Estimated by a model fitted to DFT

| Compound | Space group | Case | Theory | Result |
|---|---|---|---|---|
| AlN | - | mobile interstitial Si [-2], wurtzite | estimated HSE06 | long-range migration barrier 1.51 eV |
| AlAs | F-43m | rhenium migration by the interstitial mechanism, zinc-blende, charge +1 | estimated r2SCAN | rate-limiting migration barrier 1.35 eV |
| BeO | P63mc | Sc_Be–V_Be pair carrying total charge -1, wurtzite | ML-HSE06 | migration enthalpy 2.29 eV |
| ZnSe | F-43m | vacancy-mediated In_Zn (V_Zn partner) in the -1 charge state, zinc-blende | ML-r2SCAN | migration barrier 1.55 eV |
| ZnTe | F-43m | Sn migration by the interstitial mechanism, zinc-blende, charge 0 | ML-estimated r2SCAN | hopping barrier for long-range diffusion 0.79 eV |
| LaAlO3 | R-3c | N migration by the interstitial mechanism, rhombohedral, charge -1 | ML-r2SCAN | hopping barrier for long-range diffusion 1.27 eV |
| C54 TiSi2 | - | F on interstitial sites | ML-r2SCAN | rate-limiting migration barrier 0.93 eV |
| SiC | P63mc | vanadium migration by the vacancy mechanism, 4H, on Si's site, paired with a vacancy of Si, charge +1 | ML-predicted r²SCAN | migration barrier 5.49 eV |
| zinc-blende GaSb | - | F(i), q = +1 | ML-estimated r2SCAN | hopping barrier for long-range diffusion 0.92 eV |
| YOF | R-3m | +1 state of the N interstitial, rhombohedral | ML-predicted r2SCAN | migration enthalpy 1.33 eV |
| Al | Fm-3m | Cu hopping via vacancies, fcc, on Al's site, paired with a vacancy of Al | ML-predicted r2SCAN | long-range migration barrier 0.79 eV |
| HfO2 | P21/c | migration of interstitial indium, monoclinic, charge +3 | estimated r2SCAN | long-range migration barrier 2.37 eV |
| SiGe | F-43m | interstitial C atoms with charge -2, ordered zinc-blende | surrogate r2SCAN | hopping barrier for long-range diffusion 0.77 eV |
| NiSi | Pnma | As substituting Ni and migrating via a Ni vacancy, orthorhombic | ML-predicted r2SCAN | migration energy 2.2 eV |
| Ag | - | As_Ag + V_Ag complex, fcc | ML-estimated r2SCAN | hopping barrier for long-range diffusion 0.54 eV |
| hafnon, HfSiO4 | - | Co_i in the +3 charge state | ML-estimated HSE06 | diffusion barrier 1.1 eV |